# Output of a DFT surrogate for known or invented materials

With ML-DFT (r2SCAN), we obtain for AgSrP (P2_1/m) a mean electron effective mass of 0.175 electron masses.
With ML-r2SCAN+rVV10 with HSE06 band edges, we obtain for TaN (10-10) (P-62m)/rhombohedral InSe (0001) (remark: this method failed a lab check) an electron barrier of 0.37 eV.
With ML-DFT (r2SCAN), we obtain for a PbPd5Hg2SeTe(114) slab (I4mm) a surface energy of 0.53 J/m².
Calculations on Zn5FeLa (P4/mmm) with ML-DFT (r2SCAN) (remark: without LO-TO splitting) yield a highest zone-center phonon frequency of 226 cm⁻¹.
Calculations on Pnma PdSi(011) on P-3m1 CaI2(0001) with ML-r2SCAN+rVV10 (remark: this method failed a lab check) yield a work of separation of 0.24 J/m².
Calculations on an AlTiHg2(110) slab (Fm-3m) with ML-DFT (r2SCAN) yield a surface energy of 0.83 J/m².
Calculations on germanium-arsenic-selenium-sulfur glass (7 at.% Ge, 21 at.% As, 44 at.% Se and 28 at.% S) with ML-r2SCAN+rVV10 (remark: a learned potential made the glass) yield a Young's modulus of 13.1 GPa.
With ML-DFT (r2SCAN), we obtain for BiYO4 (P1) a mean lattice thermal conductivity with one isotope of each element at 300 K by the Boltzmann equation in r2SCAN of 3.4 W/(m K).
With ML-r2SCAN+rVV10, we obtain for K3AcBi2As6 (P21/c) a mean electron effective mass of 0.49 electron masses.
With ML-DFT-PBEsol, we obtain for a W2Ta2TiB4Ge3(10-13) slab (P-6m2) a surface energy of 2.61 J/m².
Calculations on the (111) surface of Ca4LaIr2ICl (I4/mcm) with ML-r2SCAN+D4 yield a surface energy of 0.55 J/m².
With ML-hybrid DFT (HSE06), we obtain for germanium-silicon-arsenic-selenium-sulfur glass (11 at.% Ge, 10 at.% Si, 38 at.% As, 7 at.% Se and 34 at.% S) (remark: a learned potential made the glass) an estimated gap without tail states of 2.25 eV.